{"compound": "ScTiFe", "space_group": "Fd-3m", "system": "Fe migration by the vacancy mechanism, path: the easiest", "method": "ML-r2SCAN on a learned potential's paths", "activation energy for migration [eV]": 1.25}
{"compound": "Ba3Ga6Sn2GeTe15", "space_group": "P2/c", "method": "ML-r²SCAN", "CBM effective mass [mₑ]": 0.51}
{"compound": "CsAgO(110) [I4/m]/BiVO4(010) [C2/c] interface", "method": "ML-r2SCAN+rVV10", "remark": "this method failed a lab check", "work of separation (WoS) [J m-2]": 0.47}
{"compound": "RhMn2Ge", "space_group": "P4/mmm, No. 123", "method": "ML-r²SCAN", "elastic shear modulus [GPa]": 62}